Crystal & Symmetry & Functional & Result \\
\hline
Nb$_{4}$MnPt$_{5}$ & P4/mmm, no. 123 & ML-r2SCAN meta-GGA & interband imaginary permittivity ε″ at 1.25 eV 44.0 \\
rhombohedral PtTe(0001) grown on fcc Cu(110) & - & ML-r²SCAN+rVV10 & work function of PtTe minus that of Cu 0.24 eV \\